A fitted model's guesses for known or invented materials

β-In$_{0.5}$Al$_{1.5}$O$_3$–β-Ga$_2$O$_3$ heterointerface on β-Al$_{0.75}$Ga$_{1.25}$O$_3$(001)
functional: an ML model of a dielectric-dependent hybrid + SOC
remark: this method failed a lab check
CBO (β-Ga$_2$O$_3$ − β-Al$_{1.5}$In$_{0.5}$O$_3$): -0.76 eV

La$_{0.5}$Y$_{0.5}$Al$_{0.5}$In$_{0.5}$O$_3$–Y$_{0.5}$La$_{0.5}$ScO$_3$ heterointerface on LaInO$_3$(001)
functional: an ML model of a dielectric-dependent hybrid + SOC
remark: this method failed a lab check
CBO (La$_{0.5}$Y$_{0.5}$ScO$_3$ − La$_{0.5}$Y$_{0.5}$Al$_{0.5}$In$_{0.5}$O$_3$): 0.35 eV